Surrogate-model predictions

With ML-r2SCAN+rVV10, we obtain for Pm-3n Mo3Ga(110) on I4/mmm In(110) an ideal work of separation of 2.97 J m⁻².
With ML-r2SCAN+rVV10, we obtain for Cu(100) (Fm-3m) deposited on InTe(100) (Fm-3m) an ideal work of separation of 1.49 J m⁻².
Calculations on TaC(100) (Fm-3m) deposited on B6As(10-11) (R-3m) with ML-r2SCAN+rVV10 (remark: this method failed a lab check: work of separation) yield an ideal work of separation of 1.58 J m⁻².
Calculations on TaN(100) (Fm-3m) deposited on Na3OCl(110) (Pm-3m) with ML-r2SCAN+rVV10 (remark: this method failed a lab check: work of separation) yield an ideal work of separation of 0.4 J m⁻².
Calculations on C2/m TiO(001) on P-6m2 GaSe(0001) with ML-r2SCAN+rVV10 (remark: this method failed a lab check: work of separation) yield an ideal work of separation of 0.77 J m⁻².
Calculations on Al(111) on a LaInO3(010) substrate with ML-r2SCAN+rVV10 (remark: this method failed a lab check: a work of adhesion's change between two substrates) yield an ideal work of separation of 2.74 J m⁻².
Calculations on Nb5Se4(110) (I4/m) deposited on Os(0001) (P6_3/mmc) with ML-r2SCAN+rVV10 yield an ideal work of separation of 2.46 J m⁻².
With ML-r2SCAN+rVV10, we obtain for TmIn3(100) (Pm-3m) deposited on TiW(100) (Fd-3m) [bcc (100)] an ideal work of separation of 3.43 J m⁻².
Calculations on P4/mbm Hf3Ge2(110) on P-3m1 SnSe2(0001) with ML-r2SCAN+rVV10 (remark: this method failed a lab check: work of separation) yield an ideal work of separation of 3.23 J m⁻².
Calculations on W(110) (Im-3m) deposited on PdSi(011) (Pnma) with ML-r2SCAN+rVV10 yield an ideal work of separation of 3.76 J m⁻².
With ML-r2SCAN+rVV10, we obtain for PrB6(111) (Pm-3m) deposited on SrHg(110) (Pm-3m) an ideal work of separation of 1.31 J m⁻².
Calculations on Au(001) on HfSi2(101) (C49 structure) with ML-r2SCAN+rVV10 (remark: this method has passed no lab check, and failed one on pairs that react) yield an ideal work of separation of 2.59 J m⁻².
With ML-r2SCAN+rVV10, we obtain for Ir4Si5(100) (P2_1/m) deposited on Sc3InN(111) (Pm-3m) an ideal work of separation of 3.28 J m⁻².
With ML-r2SCAN+rVV10, we obtain for Fm-3m Cu(111) on P63/mmc AgCoO2(0001) (remark: this method failed a lab check: work of separation) an ideal work of separation of 2.42 J m⁻².
With ML-r2SCAN+rVV10, we obtain for K(110) (Im-3m) deposited on V8N(100) (P4_2/mnm) an ideal work of separation of 1.02 J m⁻².
With ML-r2SCAN+rVV10, we obtain for ZnAl2Te4(100) (I-4) deposited on PbS(110) (Fm-3m) an ideal work of separation of 0.3 J m⁻².
Calculations on BaZnOS(010) (Cmcm) deposited on AlP(100) (F-43m) with ML-r2SCAN+rVV10 yield an ideal work of separation of 0.73 J m⁻².
Calculations on CuZn(110) on Si-ended La2SiO5(010) (X1 oxyorthosilicate structure) with ML-r2SCAN+rVV10 (remark: this method failed a lab check: a work of adhesion's change between two substrates) yield an ideal work of separation of 0.75 J m⁻².
Calculations on I4/mcm Fe2B(001) on Fm-3m Cs2TeCl6(100) with ML-r2SCAN+rVV10 (remark: this method failed a lab check: work of separation) yield an ideal work of separation of 0.4 J m⁻².
Calculations on NiAl(110) (Pm-3m) deposited on Ag2SO4(111) (Fddd) with ML-r2SCAN+rVV10 (remark: this method failed a lab check: work of separation) yield an ideal work of separation of 1.66 J m⁻².
Calculations on Fm-3m Pd(100) on P42/nmc HfO2(100) with ML-r2SCAN+rVV10 (remark: this method failed a lab check: work of separation) yield an ideal work of separation of 1.46 J m⁻².
Calculations on Ti(0001) on NiSi2(111) (fluorite structure) with ML-r2SCAN+rVV10 (remark: this method has passed no lab check, and failed one on pairs that react) yield an ideal work of separation of 3.97 J m⁻².
Calculations on Ti5Se4(100) (I4/m) deposited on Ni(110) (Fm-3m) with ML-r2SCAN+rVV10 yield an ideal work of separation of 2.91 J m⁻².
Calculations on Al(001) on a C54-type TiSi2(001) substrate with ML-r2SCAN+rVV10 (remark: this method has passed no lab check, and failed one on pairs that react) yield an ideal work of separation of 2.5 J m⁻².
Calculations on Al(111) (Fm-3m) deposited on TiAl(110) (P4/mmm) with ML-r2SCAN+rVV10 yield an ideal work of separation of 2.67 J m⁻².
Calculations on CrB(111) (Cmcm) deposited on Ni3S2(10-11) (R32) with ML-r2SCAN+rVV10 yield an ideal work of separation of 2.26 J m⁻².
With ML-r2SCAN+rVV10, we obtain for CaGeN2(001) (I-42d) deposited on CaWO4(001) (I4_1/a) an ideal work of separation of 1.93 J m⁻².
Calculations on Cu2SnTe3(121) (Imm2) deposited on Mo2N(001) (I4_1/amd) with ML-r2SCAN+rVV10 yield an ideal work of separation of 1.96 J m⁻².
With ML-r2SCAN+rVV10, we obtain for CaMgC2O6(10-11) (R-3) deposited on CrSBr(001) (Pmmn) an ideal work of separation of 0.24 J m⁻².
Calculations on LuIr2(111) (Fd-3m) deposited on BeF2(10-10) (P3_121) with ML-r2SCAN+rVV10 (remark: this method failed a lab check: work of separation) yield an ideal work of separation of 1.61 J m⁻².
With ML-r2SCAN+rVV10, we obtain for Pmn21 Cu2MgSiSe4(010) on P-3m1 Nd2O3(0001) an ideal work of separation of 0.72 J m⁻².
Calculations on Sn(101) (I4_1/amd) deposited on HfH2(101) (I4/mmm) with ML-r2SCAN+rVV10 yield an ideal work of separation of 1.84 J m⁻².